Within ML-r²SCAN+D3, amorphous As44Si10S46 (remark: a learned potential made the glass) is found to have a predicted electronic gap not counting tail states of 1.97 eV.
Within ML-HSE06, amorphous Al54Y27Si19 oxide (remark: a learned potential made the glass) is found to have a predicted energy gap including band tails of 5.45 eV.
Within ML-r2SCAN, amorphous titanium lanthanum silicon tantalum oxide (Ti₀.₆₅La₀.₂₃Si₀.₀₈Ta₀.₀₄O₁.₉₀₅) (remark: a learned potential made the glass) is found to have a predicted energy gap including band tails of 3.12 eV.
amorphous tantalum silicon scandium oxide (Ta₀.₄₈Si₀.₄₅Sc₀.₀₇O₂.₂₀₅) was studied in ML-r2SCAN (remark: a learned potential made the glass), where its predicted energy gap including band tails equals 3.89 eV.
amorphous Sb27Te73 was studied in ML-HSE06 (remark: a learned potential made the glass), where its predicted electronic gap not counting tail states equals 1.09 eV.
amorphous silicon aluminum yttrium oxide (Si₀.₇₃Al₀.₂Y₀.₀₇O₁.₈₆₅) was studied in ML-r2SCAN (remark: a learned potential made the glass), where its predicted energy gap including band tails equals 4.81 eV.
a-S-Ge-Sb (26 at.% Ge and 18 at.% Sb, balance S) was studied in ML-HSE06 (remark: a learned potential made the glass), where its predicted electronic gap not counting tail states equals 2.28 eV.
Within ML-HSE06, a-Ge-Se (49 at.% Se, balance Ge) (remark: a learned potential made the glass) is found to have a predicted electronic gap not counting tail states of 1.85 eV.
Within ML-r2SCAN, amorphous silicon titanium magnesium yttrium oxide (Si₀.₅₃Ti₀.₃Mg₀.₁₁Y₀.₀₆O₁.₈₆) (remark: a learned potential made the glass) is found to have a predicted energy gap including band tails of 3.18 eV.
a-SiScMgON (27.9 at.% Si, 6.6 at.% Sc, 2.2 at.% Mg, 53.8 at.% O and 9.5 at.% N) was studied in ML-r2SCAN (remark: a learned potential made the glass), where its predicted energy gap including band tails equals 3.54 eV.
Within ML-HSE06, amorphous aluminum silicon yttrium oxide (Al₀.₅Si₀.₄₄Y₀.₀₆O₁.₇₂) (remark: a learned potential made the glass) is found to have a predicted energy gap including band tails of 5.65 eV.
Within ML-r2SCAN, amorphous aluminum lanthanum tantalum silicon oxide (Al₀.₄₇La₀.₃₉Ta₀.₁₁Si₀.₀₃O₁.₆₂₅) (remark: a learned potential made the glass) is found to have a predicted energy gap including band tails of 4.20 eV.
amorphous silicon tantalum scandium oxide (Si₀.₅₆Ta₀.₃₇Sc₀.₀₇O₂.₁₅) was studied in ML-HSE06 (remark: a learned potential made the glass), where its predicted energy gap including band tails equals 5.11 eV.
Within ML-r2SCAN, amorphous silicon aluminum scandium oxide (Si₀.₄Al₀.₃₆Sc₀.₂₄O₁.₇) (remark: a learned potential made the glass) is found to have a predicted energy gap including band tails of 4.28 eV.
amorphous Sb95La5 oxide was studied in ML-r2SCAN (remark: a learned potential made the glass), where its predicted energy gap including band tails equals 2.37 eV.
Within ML-HSE06, a-Se-As-Ge-Ga (37 at.% As, 9 at.% Ge and 6 at.% Ga, balance Se) (remark: a learned potential made the glass) is found to have a predicted electronic gap not counting tail states of 2.04 eV.
Within ML-r²SCAN+D3, a-Se-Ge-Ga (30 at.% Ge and 21 at.% Ga, balance Se) (remark: a learned potential made the glass) is found to have a predicted electronic gap not counting tail states of 1.61 eV.
Within ML-HSE06, amorphous Sr63As37 oxide (remark: a learned potential made the glass) is found to have a predicted energy gap including band tails of 4.58 eV.
a-As₂Se₃ was studied in ML-r²SCAN+D3 (remark: a learned potential made the glass), where its predicted electronic gap not counting tail states equals 1.69 eV.
amorphous magnesium silicon aluminum scandium oxide (Mg₀.₄₅Si₀.₃Al₀.₁₇Sc₀.₀₈O₁.₄₂₅) was studied in ML-HSE06 (remark: a learned potential made the glass), where its predicted energy gap including band tails equals 5.31 eV.
a-As-Se (8 at.% Se, balance As) was studied in ML-HSE06 (remark: a learned potential made the glass), where its predicted electronic gap not counting tail states equals 1.72 eV.
Within ML-r2SCAN, amorphous Ge57La38Al5 oxynitride with 23% N (remark: a learned potential made the glass) is found to have a predicted energy gap including band tails of 3.09 eV.
a-Te-As-Si (38 at.% As and 5 at.% Si, balance Te) was studied in ML-r²SCAN+D3 (remark: a learned potential made the glass), where its predicted electronic gap not counting tail states equals 1.04 eV.
Within ML-HSE06, a-SiAlON (19.5 at.% Si, 18.8 at.% Al, 50.6 at.% O and 11.1 at.% N) (remark: a learned potential made the glass) is found to have a predicted energy gap including band tails of 4.68 eV.